Approximate values from a learned model (not simulated directly):

Pb3Sn2Tl30Se20 (space group P6_3mc, hexagonal) by ML-r2SCAN+rVV10 → bulk modulus 27.5 GPa
FeClO4·H2O (space group C2/c, monoclinic) by ML-r2SCAN+U → bulk modulus 38.5 GPa
Ge2Si3Se5 (space group P-4m2, tetragonal) by ML-r2SCAN+rVV10 → bulk modulus 37.6 GPa
Fe3Pd5 (space group C222, orthorhombic) by ML-r2SCAN → bulk modulus 177 GPa